Estimates, from a fitted model

# ML-estimated fusion temperature [K]; ML-estimated enthalpy of formation ΔH_f [eV/atom]; ML-estimated bulk modulus K [GPa]; ML-estimated room-temperature thermal conductivity [W/(cm K)]
cubic TiCu2 (#227) 1300 -0.11 136 0.287
Ti3Sb4 1400 -0.58 83 0.0428
LaMn 1100 -0.01 39.9 0.053
Ta3Pt 2600 -0.39 259 0.090
K2ZnGeS4 1100 -1.10 25.6 0.0137
Re3Se7I7 750 -0.20 18.4 0.0119
Sr3Ho3H3SO9 1600 -2.89 91 0.0133
SnN3 900 0.45 70 0.140
Te2Sn 840 -0.21 29.0 0.0166
PICl6 310 -0.60 7.9 0.0091
Mg0.9Sn0.1 850 -0.10 37.3 0.394
LiCdCl3 710 -1.64 26.4 0.0111
GdGa3C3 1700 -0.19 138 0.099
RhS 1500 -0.47 165 0.150
Sr2Zn(BO3)2 1400 -2.89 89 0.0214
PrZnSn 1500 -0.68 63 0.052